To the reader: each result here is what a machine-learned model estimates the named functional would give, not a calculation or measurement. Some random noise has been added.

In the ML-estimated HSE06 description of germanium containing a single Na interstitial attached to the Mg4V complex (remark: all defects neutral), the incremental interstitial binding energy is about 1.5 eV.
For the N interstitial held at a vacancy with three C on neighbouring lattice sites in germanium, the capture energy (drop in energy on adding one neutral interstitial to the neutral cluster) expected from ML-estimated HSE06 is about 3.6 eV.
The ML-estimated HSE06 binding energy (separated minus paired, all defects neutral) for Ta substituting for Ge with an extra vanadium atom between lattice sites as its nearest neighbour in germanium is 1.55 eV.
For the sequential binding energy (energy with which the preformed neutral cluster holds one further neutral interstitial) for the C interstitial added to the dopant-decorated vacancy NV in germanium, the ML-estimated HSE06 value is 3.74 eV.
The association energy (energy released on pairing, with all species neutral) obtained with ML-estimated HSE06 for interstitial Na immediately neighbouring Br occupying one Ge site in SiGe is 1.8 eV.
This section concerns Sr on a host lattice site in the first coordination shell of one Ga atom in place of a host Ge atom in Ge, whose pair dissociation energy (energy needed to split the neutral pair into isolated neutral defects) in ML-estimated HSE06 is 0.7 eV.
